Estimated by a model fitted to DFT

## monoclinic HfO2 (P21/c), Sr atom occupying a Hf site beside a P atom occupying an O site
ML-estimated HSE06 results
binding energy of the neutral pair: 4.2 eV